Estimated by a model fitted to DFT

| Formula | Method | Remark | Work of separation [J m-2] |
|---|---|---|---|
| orthorhombic CaTi₂O₄(001)/bcc Na(111) junction | ML-estimated r2SCAN+rVV10 | - | 0.65 |
| cubic LaPt₂(110)/cubic TiIr₃(100) junction | ML-estimated r2SCAN+rVV10 | - | 3.7 |
| film of Os(0001) on LiYF₄(101) | ML-estimated r2SCAN+rVV10 | this method failed a lab check: a work of adhesion's change between two substrates | 0.64 |
| Im-3m Ra(100) on Fd-3m LaNi2(100) | ML-estimated r2SCAN+rVV10 | - | 1.38 |
| cubic Yb(100)/tetragonal NdOBr(001) junction | ML-estimated r2SCAN+rVV10 | this method failed a lab check: work of separation | 0.56 |
| bcc Ta(111)/hexagonal ScB₂(0001) junction | ML-estimated r2SCAN+rVV10 | - | 5.63 |
| I41md NbP(001) on C2/m TaAs2(10-1) | ML-estimated r2SCAN+rVV10 | - | 3.08 |
| cubic Ir(111)/hexagonal LaCu₂(0001) junction | ML-estimated r2SCAN+rVV10 | - | 3.8 |
| P21/c Co2Al9(101) on Pnma TiSi(001) | ML-estimated r2SCAN+rVV10 | - | 3.1 |
| Cmcm YGe(111) on Pm-3m CoAl(111) | ML-estimated r2SCAN+rVV10 | - | 3.3 |
| Im-3m V(100) on F-43m AlAs(100) | ML-estimated r2SCAN+rVV10 | this method failed a lab check: work of separation | 3 |
| Cmcm YSi(010) on P63/m Nb3Te4(10-10) | ML-estimated r2SCAN+rVV10 | - | 1.84 |
| hexagonal NiAs(101̄0)/sillenite Bi₁₂SiO₂₀(110) junction | ML-estimated r2SCAN+rVV10 | this method failed a lab check: work of separation | 0.74 |
| C15 ScNi₂(110)/trirutile MgSb₂O₆(001) junction | ML-estimated r2SCAN+rVV10 | this method failed a lab check: work of separation | 4.62 |
| film of Al(111) on WSi-terminated W₅Si₃(110) | ML-estimated r2SCAN+rVV10 | this method has passed no lab check, and failed one on pairs that react | 3.6 |
| hexagonal LaCu₂(0001)/fergusonite GdNbO₄(010) junction | ML-estimated r2SCAN+rVV10 | this method failed a lab check: work of separation | 1.33 |